crystal & method & remark & Schottky barrier to the conduction band [eV] \\
\hline
TaNi$_{3}$(010)/Ba$_{2}$ZnN$_{2}$(110) interface & ML-r2SCAN+rVV10 with HSE06 band edges & this method failed a lab check & -0.04 \\
P21/m MoTe2(001) on Fm-3m Na2S(110) & ML-r2SCAN+rVV10 with HSE06 band edges & this method failed a lab check & 2.34 \\
Cu(100)/SrSe(100) interface, lattice match 2 & ML-r2SCAN+rVV10 with HSE06 band edges & this method failed a lab check & 0.74 \\
ErMg(100)/PdF$_{4}$(100) interface & ML-r2SCAN+rVV10 with HSE06 band edges & this method failed a lab check; 4f levels left out & 0.90 \\
Re(10-11)/Cu$_{2}$WS$_{4}$(001) interface & ML-r2SCAN+rVV10 with HSE06 band edges & this method failed a lab check & 0.86 \\
LaTe(100)/InGa$_{3}$N$_{4}$(010) [wurtzite (11-20)] interface & ML-r2SCAN+rVV10 with HSE06 band edges & this method failed a lab check & 0.16 \\
fcc Co(111)/ZrMo$_{2}$O$_{8}$(001) interface & ML-r2SCAN+rVV10 with HSE06 band edges & this method failed a lab check & 0.55 \\
Mg(0001)/Nb$_{2}$Se$_{9}$(001) interface & ML-r2SCAN+rVV10 with HSE06 band edges & this method failed a lab check & 0.60 \\
IrSi(101)/PbO(100) interface, lattice match 2 & ML-r2SCAN+rVV10 with HSE06 band edges & this method failed a lab check & 1.01 \\
Au(110)/SrS(100) interface & ML-r2SCAN+rVV10 with HSE06 band edges & this method failed a lab check & 1.33 \\
P63/mmc Nb2AlC(10-10) on P63cm YInO3(11-20) & ML-r2SCAN+rVV10 with HSE06 band edges & this method failed a lab check & 0.12 \\
PaAs(100)/CaNb$_{2}$O$_{6}$(100) interface & ML-r2SCAN+rVV10 with HSE06 band edges & this method failed a lab check & 1.06 \\
HfTe$_{3}$(10-1)/WS$_{2}$(0001) interface & ML-r2SCAN+rVV10 with HSE06 band edges & this method failed a lab check & 0.83 \\
LaSn$_{3}$(110)/CaCd$_{2}$P$_{2}$(10-11) interface, lattice match 3 & ML-r2SCAN+rVV10 with HSE06 band edges & this method failed a lab check & 0.70 \\
Mo$_{2}$C(010)/AlAsO$_{4}$(0001) interface & ML-r2SCAN+rVV10 with HSE06 band edges & this method failed a lab check & 1.05 \\
Fm-3m Ca(100) on I-42d CuAlTe2(103), fit 4 & ML-r2SCAN+rVV10 with HSE06 band edges & this method failed a lab check & 0.90 \\